formula; symmetry; theory; absorptive part ε_2 of the complex permittivity for 633 nm light
Ni8Cu15Co4Ga2Ge; R3, #146; ML-DFT (r2SCAN); 19.2